Machine-learning estimates for real and hypothetical materials

- Y<sub>2</sub>CdSe<sub>4</sub> (Fd-3m, No. 227): ML-r2SCAN and r2SCAN+rVV10 high-frequency dielectric constant 6.5
- CsK<sub>2</sub>Sb<sub>2</sub>PF<sub>18</sub> (R-3, No. 148): ML-DFT (r2SCAN) high-frequency dielectric constant 1.9